Pm-3m YZn(100) on P63/mmc BaAgP(10-10) by ML-r2SCAN+rVV10 with HSE06 band edges (remark: this method failed a lab check) => φBn 0.51 eV
Pm-3m MgPd(110) on a P-3m1 PtS2(0001) substrate by ML-r2SCAN+rVV10 with HSE06 band edges (remark: this method failed a lab check) => φBn 0.50 eV
P63/mmc PdTe(0001) on a C2/c Ta2O5(100) substrate by ML-r2SCAN+rVV10 with HSE06 band edges (remark: this method failed a lab check) => φBn 0.87 eV
Pnma NiSi(001) on a P63/mmc MoS2(0001) substrate, lattice match 2 by ML-r2SCAN+rVV10 with HSE06 band edges (remark: this method failed a lab check) => φBn 0.47 eV
P4/mmm FePt(001) on a P21/c HfO2(10-1) substrate by ML-r2SCAN+rVV10 with HSE06 band edges (remark: this method failed a lab check) => φBn 1.77 eV
Fd-3m LiGa(111) on a R3m InSe(0001) substrate by ML-r2SCAN+rVV10 with HSE06 band edges (remark: this method failed a lab check) => φBn -0.19 eV
P63/mmc Ta4AlC3(0001) on a P63mc GaN(10-10) substrate by ML-r2SCAN+rVV10 with HSE06 band edges (remark: this method failed a lab check) => φBn 0.88 eV
Pnma PdSi(011) on P63mc InN(10-10) by ML-r2SCAN+rVV10 with HSE06 band edges (remark: this method failed a lab check) => φBn -0.79 eV
Pm-3m PrHg(110) on a Fd-3m Si(111) substrate by ML-r2SCAN+rVV10 with HSE06 band edges (remark: this method failed a lab check; 4f levels left out) => φBn 0.44 eV
Pm-3m NdCd(110) on P21/c As2Se3(010) by ML-r2SCAN+rVV10 with HSE06 band edges (remark: this method failed a lab check; 4f levels left out) => φBn 1.04 eV
Im-3m Mo(110) on P21/m In6S7(001) by ML-r2SCAN+rVV10 with HSE06 band edges (remark: this method failed a lab check) => φBn 0.09 eV
R-3m Sb(01-15) on a Fm-3m RbBr(100) substrate by ML-r2SCAN+rVV10 with HSE06 band edges (remark: this method failed a lab check) => φBn 2.91 eV
P21/m NbSe3(001) on Fm-3m BaS(100) by ML-r2SCAN+rVV10 with HSE06 band edges (remark: this method failed a lab check) => φBn 2.18 eV
P63/mmc PtSb(10-10) on a F-43m GaSb(100) substrate by ML-r2SCAN+rVV10 with HSE06 band edges (remark: this method failed a lab check) => φBn 0.63 eV
P63/mcm Nb5N6(0001) on a Fm-3m K2S(111) substrate, lattice match 2 by ML-r2SCAN+rVV10 with HSE06 band edges (remark: this method failed a lab check) => φBn -0.01 eV
P-6m2 NbN(10-10) on P63/mmc SrAgP(10-10) by ML-r2SCAN+rVV10 with HSE06 band edges (remark: this method failed a lab check) => φBn 1.07 eV